Estimates for ideal, clean interfaces

trigonal GeO2 (10-10) deposited on orthorhombic LaGaO3 (110) | surrogate r2SCAN+rVV10 | separation work 2.35 J/m^2
I4/mcm Cr5B3(001) on I4/mmm ZrAl3(001) | surrogate r2SCAN+rVV10 | separation work 5.25 J/m^2
tetragonal CuInSe2 (103) deposited on layered hexagonal MgMoN2 (10-10) | surrogate r2SCAN+rVV10 | separation work 1.48 J/m^2
hexagonal TaSi2 (10-10) deposited on hexagonal YSi2 (10-10) | surrogate r2SCAN+rVV10 | separation work 2.77 J/m^2
Pnma BaCu2S2(101) on P-6m2 InSe(0001) | surrogate r2SCAN+rVV10 | separation work 0.27 J/m^2
P6222 NbSi2(10-10) on I-42d AgGaTe2(101) | surrogate r2SCAN+rVV10 (remark: this method failed a lab check: work of separation) | separation work 1.66 J/m^2
tetragonal FePt (101) deposited on tetragonal BaO2 (001) | surrogate r2SCAN+rVV10 (remark: this method failed a lab check: work of separation) | separation work 0.59 J/m^2
Ca(001) on NiSi(011) (MnP structure) | surrogate r2SCAN+rVV10 (remark: this method has passed no lab check, and failed one on pairs that react) | ideal work of separation (W_sep) 2.36 J/m^2
bcc Cr (110) deposited on monoclinic As2Se3 (010) | surrogate r2SCAN+rVV10 (remark: this method failed a lab check: work of separation) | separation work 2.28 J/m^2
Fm-3m AcH2(111) on R-3c Zr3O(0001) | surrogate r2SCAN+rVV10 | separation work 1.92 J/m^2
P63/mmc ZrNi3(10-10) on I-42d CdSiAs2(110) | surrogate r2SCAN+rVV10 (remark: this method failed a lab check: work of separation) | separation work 2.93 J/m^2
cubic CoSi (111) deposited on cubic LuRh2 (111) | surrogate r2SCAN+rVV10 | separation work 3.9 J/m^2